Machine-learned estimates follow: all values approximate what the named method would give, and none is a calculation or measurement. Some random noise has been added.

Result for one Zn atom in an interstitial position where amorphous Si0.6Ca0.4O1.16N0.29 meets SiGe(001) (remark: an idealized interface; a learned potential made the glass), estimated r²SCAN level, segregation energy (minimum dopant energy over interface sites minus its energy within the semiconductor): -1.79 eV.
The stepwise interstitial binding energy for the complex formed when interstitial Mn joins a vacancy decorated with one S on adjacent substitutional sites in elemental silicon (Si) (remark: all defects neutral), according to estimated HSE06, is 3.3 eV.
Entry for one Mn atom in an interstitial position in the interfacial region of VGe2/Si(111) (remark: an idealized interface): estimated r²SCAN interfacial segregation energy = -2.31 eV.
Estimated HSE06 sequential binding energy (energy with which the preformed neutral cluster holds one further neutral interstitial) for interstitial Li bound to a cluster of three Zn substituted next to a vacancy in diamond cubic Si (Fd-3m): 1.4 eV.
Property: work of adhesion (energy per area to part the interface into relaxed surfaces, leaving the impurity where the energy is lower); system: MgF2(110) covered first with 8.4e14 atoms/cm² of F and then with Ga(010) (remark: not checked against measurements); estimated r²SCAN value: 0.75 J m-2.
The table lists the estimated HSE06 binding energy (positive if they attract) (between neutral defects) for the (Cu(Al)–N(As)) defect complex in zincblende AlAs as 0.4 eV.
The complex binding energy (neutral pair from neutral constituents, energy cost of separating the pair) for the (Sr_Si–Pd_Ge) defect complex in zincblende Si0.5Ge0.5 (F-43m, chemically ordered alloy), according to estimated HSE06, is about 2.2 eV.
For the segregation energy per dopant atom of a single Li interstitial at an interface site in the PdGa/Si(110) stack (remark: an idealized interface), estimated r²SCAN yields about -0.78 eV.
With the estimated HSE06 functional, the capture energy (drop in energy on adding one neutral interstitial to the neutral cluster) for the N_i defect bound to the Sb4V complex in Si (elemental silicon) works out to 0.9 eV.
Property: separation energy per unit area (after relaxation, impurity kept on the side that minimizes the energy); system: an interface holding 5.7 Cr atoms per square nanometre between Ta(110) and baddeleyite-structured HfO2(001) (remark: this method failed a lab check: a work of adhesion's change between two substrates); estimated r²SCAN+rVV10 value: 1.9 J m-2.
Modelling Re(0001) in contact with β-silicon nitride-structured Si3N4(0001) across an interface containing 8.0 atoms of C per square nanometre (remark: this method failed its lab check) with estimated r²SCAN+rVV10, one finds that the separation energy per unit area (after relaxation, impurity kept on the side that minimizes the energy) is 3.2 J m-2.
The estimated HSE06 data give the neutral-interstitial binding energy for the defect in diamond cubic Si (Fd-3m) made by adding a single B interstitial to a vacancy whose nearest neighbours include one Se as 5.50 eV.
The estimated HSE06 value of the total vacancy-dopant binding energy for a cluster of four Sn substituted next to a vacancy in Si-I (remark: all defects neutral) is about 3.4 eV.
If you need the binding energy of the complex for neutral defects (positive if bound) for Cu incorporated on the Zn sublattice paired with Pd in an interstitial position in ZnTe (F-43m), estimated HSE06 gives 2.2 eV.
This section concerns one Be atom in place of a host Si atom at the plane of contact between YPb2 and SiGe(110) (remark: an idealized interface), whose interface segregation energy (lowest-energy interface site minus semiconductor bulk site) in estimated r²SCAN is -0.83 eV.
According to estimated HSE06, the binding energy (> 0 is attractive) for neutral pair from neutral constituents for interstitial Sc next to interstitial Ti in 4H-SiC (P63mc) equals 2.0 eV.
The estimated HSE06 data give the binding energy (drop in energy from two distant neutral defects to one neutral pair) for As occupying one Te site and the V_Te defect in adjacent positions in the 1L MoTe2 lattice as about 0.76 eV.
